Estimates, from a fitted model

For each compound: ML-estimated ionization energy [electron-volts]; ML-estimated Young's modulus [GPa]; ML-estimated thermal conductivity κ [W m⁻¹ K⁻¹]
Ge<sub>2</sub>S<sub>3</sub>: 6.18 34.3 3.0
H4PbC3SBrN3: 6.98 19.7 1.1
manganese(IV) fluoride: 10.16 42.2 2.7
PtBr2: 6.46 22.6 3.8
BaTi0.8Rh0.2O3: 5.32 177 1.7
SH<sub>5</sub>N<sub>2</sub>SnBr<sub>3</sub>: 6.46 17.7 1.0
Ni<sub>0.9</sub>Ga<sub>0.1</sub>PS<sub>3</sub>: 6.26 52 5.1
Al<sub>0.98</sub>Ga<sub>0.02</sub>Sb: 5.22 75 28